Estimates, from a fitted model

Columns: ML-estimated band gap [electron volts]; ML-estimated volume per atom [Å³ per atom]; ML-estimated formation enthalpy [eV/atom]; ML-estimated optical dielectric constant
In₃.₃Ga₀.₇Pb₇Se₁₃ = 0.83, 28, -0.54, 14
Sr₀.₉₇Co₀.₀₃O = 4.29, 16.9, -3.0, 3.5
NaGaS2 = 3.55, 22, -1.2, 4.2
Nd3Sn2S8Br = 1.85, 23, -1.6, 7.0
AgHg₃GaS₅ = 1.65, 23, -0.39, 7.1
CuAg₂.₄Na₀.₆S₂ = 1.14, 19.0, -0.34, 7.7
Sr₂Zn₀.₃₈Ni₀.₆₂TeO₆ = 3.81, 12.5, -2.3, 3.7
Tl₂Hg₃Sb₄ = 0.32, 29, 0.00, 22